{"formula": "Cl7 K1 Sb2", "sg": "P-1", "xc": "ML-r²SCAN", "r2SCAN gap without SOC [eV]": 3.71}
{"formula": "barium hexafluoroplatinate", "sg": "R-3m", "xc": "ML-r²SCAN", "r2SCAN gap without SOC [eV]": 3.05}
{"formula": "Cl1 In2 Li1 S3", "sg": "P4_332", "xc": "ML-r²SCAN", "r2SCAN gap without SOC [eV]": 2.58}
{"formula": "Tl2Al2Te3", "sg": "C2/m", "xc": "ML-r²SCAN", "r2SCAN gap without SOC [eV]": 0.84}
{"formula": "Ag7 Na1 Rh8 S16", "sg": "Cm", "xc": "ML-r²SCAN", "r2SCAN gap without SOC [eV]": 0.69}
{"formula": "C15H9Br3N2O4Se", "sg": "P-1", "xc": "ML-r²SCAN", "r2SCAN gap without SOC [eV]": 2.03}
{"formula": "Cl2 Ge1 Mn6 O16 P2", "sg": "C2/c", "xc": "ML-r²SCAN", "r2SCAN gap without SOC [eV]": 2.48}
{"formula": "C40H26Br2", "sg": "C2", "xc": "ML-r²SCAN", "r2SCAN gap without SOC [eV]": 2.85}
{"formula": "Cd1 Mn1 Rb1 Te4 Y1", "sg": "Cmcm", "xc": "ML-r²SCAN", "r2SCAN gap without SOC [eV]": 1.67}
{"formula": "Ba1 F1 La1 Se2", "sg": "I4_1/amd", "xc": "ML-r²SCAN", "r2SCAN gap without SOC [eV]": 1.73}
{"formula": "C16H15AgClN3", "sg": "P-1", "xc": "ML-r²SCAN", "r2SCAN gap without SOC [eV]": 2.68}
{"formula": "Au2 Dy2 O15 Re1 Zn5", "sg": "Cc", "xc": "ML-r²SCAN", "remark": "4f levels left out", "r2SCAN gap without SOC [eV]": 0.53}
{"formula": "Ca3 S5 Ti1", "sg": "P2/c", "xc": "ML-r²SCAN", "r2SCAN gap without SOC [eV]": 1.11}
{"formula": "As1 Hg1 P1 Zn2", "sg": "Cmc2_1", "xc": "ML-r²SCAN", "r2SCAN gap without SOC [eV]": 0.22}
{"formula": "K5Cr2Mo2S14F", "sg": "Imm2", "xc": "ML-r²SCAN", "r2SCAN gap without SOC [eV]": 1.31}
{"formula": "Fr1 K1 O10 W3", "sg": "P-1", "xc": "ML-r²SCAN", "r2SCAN gap without SOC [eV]": 3.70}
{"formula": "Ca1 Cu1 Sc1 Te3", "sg": "Cmcm", "xc": "ML-r²SCAN", "r2SCAN gap without SOC [eV]": 0.43}
{"formula": "LaPaSe4", "sg": "C2/m", "xc": "ML-r²SCAN", "r2SCAN gap without SOC [eV]": 1.22}
{"formula": "Ga2CeN2Cl4", "sg": "I-42m", "xc": "ML-r²SCAN", "r2SCAN gap without SOC [eV]": 1.41}
{"formula": "Sr3Sb2(PO4)4", "sg": "P21/c", "xc": "ML-r²SCAN", "r2SCAN gap without SOC [eV]": 4.70}
{"formula": "Ag1 La1 Sr1 Te3", "sg": "P2_1/m", "xc": "ML-r²SCAN", "r2SCAN gap without SOC [eV]": 1.02}
{"formula": "Br6 K1 Rb5", "sg": "C2/m", "xc": "ML-r²SCAN", "r2SCAN gap without SOC [eV]": 5.03}
{"formula": "H2 K2 Te1", "sg": "C2/c", "xc": "ML-r²SCAN", "r2SCAN gap without SOC [eV]": 3.72}
{"formula": "P3 Rb1 Th2", "sg": "P-3m1", "xc": "ML-r²SCAN", "r2SCAN gap without SOC [eV]": 1.30}